Estimated by a model fitted to DFT

- wurtzite GaN in P63mc, N_i interstitial beside Hf substituting for Ga: ML-predicted HSE06 binding energy of the complex formed via Hf_Ga(+1) + N_i(+1) → Hf_Ga–N_i(+2) -0.49 eV
- C in Fd-3m, complex of Al replacing a C atom and a N atom at an interstitial site: estimated HSE06 (remark: shallow levels aren't counted) -1/-2 level, VBM-referenced 4.15 eV
- cubic Y2O3 in Ia-3, single Sb atom replacing Y immediately neighbouring O on the Y sublattice: ML-estimated HSE06 pair binding energy at total charge -4 1.09 eV
- 4H-SiC in P63mc, Ti atom occupying a Si site paired with Ti substituting for Si: ML-HSE06 binding energy (positive if they attract) (Ti_Si(0) + Ti_Si(0) → Ti_Si–Ti_Si(0)) 0.11 eV
- α-Al2O3, single Y atom replacing Al directly beside an interstitial Co atom: ML-estimated HSE06 energy released by the reaction Y_Al(0) + Co_i(+1) → Y_Al–Co_i(+1) 0.24 eV
- zinc-blende boron arsenide, diffusion of interstitial vanadium, 2+ charge state: estimated DFT-HSE06 migration barrier 2.78 eV
- monoclinic HfO2, Sc-on-Hf substitution as a nearest neighbour of I at a site normally held by O: surrogate HSE06 (remark: shallow levels aren't counted) ε(+4/+2) referenced to the valence band edge 0.71 eV
- SiGe, diffusing Ta interstitials in the +2 charge state, ordered zinc-blende: estimated HSE06 migration barrier 2.16 eV
- Hf0.5Zr0.5O2 in hafnia's polar orthorhombic form, with Hf and Zr in alternate (001) planes, Be on Hf's site next to Ta on Hf's site: surrogate HSE06 (remark: shallow levels aren't counted) -2/-3 level relative to the VBM 5.29 eV
- diamond cubic Si in Fd-3m, Bi_Si substitution beside an Ag_Si substitution: ML-estimated HSE06 (remark: shallow levels aren't counted) energy of the +1/0 transition above the valence band top 0.33 eV
- zinc-blende GaAs, nearest-neighbor pair of a Na_i interstitial and the As vacancy: surrogate HSE06 (remark: shallow levels aren't counted) thermodynamic charge transition level (0/-1) from the valence band 1.22 eV
- monoclinic ZrO2, In_Zr-Sr_Zr complex: ML-HSE06 (remark: shallow levels aren't counted) transition level above valence band (0/-1) 0.74 eV
- low quartz (SiO2), Nb on Si's site next to Zn on Si's site: ML-predicted HSE06 (remark: shallow levels aren't counted) energy of the +1/0 transition above the valence band top 1.08 eV
- zircon, ZrSiO4, substitutional tin on the silicon sublattice beside magnesium in place of one silicon atom: surrogate HSE06 (remark: shallow levels aren't counted) ε(+2/+1) − E_V 0.12 eV
- rutile (TiO2), In_Ti-Mn_i complex: ML-HSE06 (remark: shallow levels aren't counted) transition level above valence band (0/-1) 2.85 eV
- bixbyite In2O3 in Ia-3, nearest-neighbor pair of an O interstitial and an As atom occupying an O site: ML-predicted HSE06 (remark: shallow levels aren't counted) location of ε(+5/+3) above the valence band edge 0.75 eV
- fluorite CaF2, As on the F site paired with an extra, interstitial C atom: estimated HSE06 binding energy (positive if they attract) (As_F(+2) + C_i(+2) → As_F–C_i(+4)) 0.94 eV
- β-Ga2O3, Se_O-O_i complex: estimated HSE06 pair binding energy (Se_O(+3) + O_i(+1) → Se_O–O_i(+4)) 1.31 eV
- LiTaO3, Fe interstitial carrying total charge 0, rhombohedral: ML-HSE06 kinetic barrier to long-range diffusion 0.83 eV
- wurtzite AlN, nearest-neighbour configuration of Y at a site normally held by Al and a single O atom replacing N: surrogate HSE06 (remark: shallow levels aren't counted) +1/0 level below the conduction band minimum 0.67 eV
- CuAu-I ordered InGaAs2, interstitial C immediately neighbouring substitutional Mg on the Ga site, an ordered alloy: ML-estimated HSE06 (remark: shallow levels aren't counted) ε(+1/-1) above the valence band maximum 0.57 eV
- BN in F-43m, In on B's site next to interstitial vanadium (V, which isn't a vacancy): ML-estimated HSE06 pairing energy (isolated defects minus complex) for In(B)[0] + vanadium(i)[-1] -> (In(B)-vanadium(i))[-1] 1.2 eV
- rutile SnO2, first-neighbour pair formed by a vacancy on the O sublattice and one Si atom in place of a host Sn atom: ML-predicted HSE06 charge-conserving binding energy for Si_Sn(0) + v_O(+2) → Si_Sn–v_O(+2) 0.85 eV
- rhombohedral LaAlO3, Be occupying one Al site adjacent to an interstitial Be atom: estimated HSE06 (remark: shallow levels aren't counted) ε(+1/-1) − E_V 5 eV